Machine-learning estimates, not calculations

- monoclinic HfO2, Sr occupying one Hf site directly beside the Br_O substitutional defect: ML-estimated HSE06 (remark: shallow levels aren't counted) energy of the -2/-3 transition below the conduction band bottom 0.17 eV
- BAs, Re_i with charge +1, zinc-blende: estimated r2SCAN energy barrier for diffusion (excluding formation) 2.25 eV
- wurtzite GaN, Te at a site normally held by N in the first coordination shell of an interstitial F atom: ML-HSE06 stabilization energy of the pair in Te_N(+1) + F_i(-1) → Te_N–F_i(0) 0.88 eV
- monoclinic ZrO2, single Hf atom replacing Zr paired with Se on the O sublattice at nearest-neighbour distance: ML-estimated HSE06 (remark: shallow levels aren't counted) position of the +2/0 level above the VBM 1.7 eV
- zinc-blende AlAs, O substituting for As and Fe occupying one Al site side by side: ML-estimated HSE06 binding energy (positive if they attract) (Fermi level at the conduction band's bottom) 0.32 eV
- 4H-SiC, single Re atom replacing C directly beside Cl substituting for C: ML-HSE06 binding energy (positive if they attract) (between neutral defects) 1.14 eV
- crystalline InGaZnO4, with Ga and Zn ordered in rows, V_Zn-O_i pair: estimated HSE06 binding energy of the complex formed via v_Zn(-2) + O_i(0) → v_Zn–O_i(-2) 0.72 eV
- rhombohedral LaAlO3, B at a site normally held by La adjacent to the Nb-on-Al substitution: surrogate HSE06 (remark: shallow levels aren't counted) transition level above valence band (0/-1) 4.3 eV
- cubic Y2O3 (space group Ia-3), Mg_Y-Zn_Y complex: estimated HSE06 complex binding energy for total charge +1 1 eV
- α-quartz SiO2, C in place of one O atom next to Li in place of one Si atom: ML-estimated HSE06 energy lowering upon pairing, C_O(+2) + Li_Si(-1) → C_O–Li_Si(+1) 8.79 eV
- molybdenite (MoS2) (space group P63/mmc), Ga-on-Mo substitution next to substitutional O on the S site: ML-predicted HSE06 binding energy with pair and constituents neutral 0.31 eV
- h-BN (space group P63/mmc), substitutional N on the B site directly beside a single Ca atom replacing B: ML-HSE06 (remark: shallow levels aren't counted) ε(+2/+1) − E_V 0.37 eV
- α-Al2O3, complex of Ga substituting for O and Sn at an Al site: estimated HSE06 (remark: shallow levels aren't counted) (-1/-2) level measured from the valence band maximum 6.54 eV
- zinc-blende GaAs (space group F-43m), F on As's site next to Ga on As's site: ML-HSE06 energy gain upon F_As(0) + Ga_As(-2) → F_As–Ga_As(-2) 0.59 eV
- CaF2 (space group Fm-3m), vacancy-mediated Cl diffusion, fluorite-type, on F's site, paired with a vacancy of F, charge -1: surrogate HSE06 migration barrier 2.86 eV
- wurtzite AlN (space group P63mc), C_Al-Se_N complex: ML-predicted HSE06 (remark: shallow levels aren't counted) 0/-1 thermodynamic level (from VBM) 4.4 eV